Read every value below as a machine-learned estimate of what the stated method would give, not as a calculation or measurement. Some random noise has been added.

The ML-estimated HSE prediction for the pair binding energy (isolated defects minus complex) for neutral defects of a magnesium substitutional adjacent to a tantalum substitutional (MgGe–TaGe) in germanium is 1.73 eV.
ML-estimated r²SCAN puts the relaxed work of separation (impurity left on the energetically preferred surface) for Ag(111) in contact with matlockite-type LaOBr(001) across an interface containing B impurities at 5.8e14 cm⁻² (remark: not checked against measurements) at 0.1 J m-2.
ML-estimated r²SCAN dopant segregation energy (positive if the dopant prefers the semiconductor interior to every interface site) for one Zn atom in place of a host Si atom in the interfacial region of a-Al2Ti2O7/Si(100) (remark: an idealized interface; a learned potential made the glass): 0.1 eV.
The ML-estimated HSE number for the binding energy (positive if they attract) (between neutral defects) of a defect pair of a Sc-site vacancy and a substitutional As impurity at the Sc site in cubic Sc2O3 (Ia-3) is 5.8 eV.
The short answer is that the ML-estimated HSE complex binding energy (neutral pair from neutral constituents, positive means attraction) for the copper-nitrogen pair (Cuᵢ–N_Si) in zincblende Si₀.₅Ge₀.₅ (No. 216, modeled as an ordered alloy) is 0.8 eV.
This section concerns the interface between Cr(110) and Si3N4(10-10) (β-silicon nitride type) containing B at an areal density of 7.3 nm^-2 (remark: this method failed its lab check), whose relaxed work of separation (impurity left on the energetically preferred surface) in ML-estimated r2SCAN+rVV10 is about 2.8 J m-2.
We consider an interface between ErSi and Ge(100) containing an extra Li atom between lattice sites (remark: an idealized interface), for which the ML-estimated r²SCAN segregation energy per dopant atom is -0.4 eV.
The binding energy (positive if they attract) (between neutral defects) obtained with ML-estimated HSE for La_W–Li_i in 2H-WSe2 is 1.91 eV.
If ML-estimated r²SCAN is used for the Be-on-Ge substitution at the a-La2O3/Ge(100) interface (remark: an idealized interface; a learned potential made the glass), the resulting segregation energy (negative when the best interface site is more stable than a site inside the semiconductor) is -1.9 eV.
The ML-estimated HSE value of the neutral-interstitial binding energy for a monovacancy with one S substituted in its first shell in Si-I with one Na atom in an interstitial position attached is 2.3 eV.
The ML-estimated r²SCAN interface segregation energy for a single Hf interstitial sitting between the Y3Ge5 film and the Si(111) surface (remark: an idealized interface) is -0.3 eV.
Based on ML-estimated HSE, the binding energy (positive if they attract) (between neutral defects) for Cu at the Si position complexed with the H interstitial (Cu_Si–H_i) in zinc-blende SiGe (No. 216, ordered alloy) is estimated at about 1.7 eV.
